Estimated by a model fitted to DFT

monoclinic HfO2, first-neighbour pair formed by a single C atom replacing O and the Be_i defect | surrogate HSE06 (remark: shallow levels aren't counted) | (+8/+6) level measured from the valence band maximum: 1.58 eV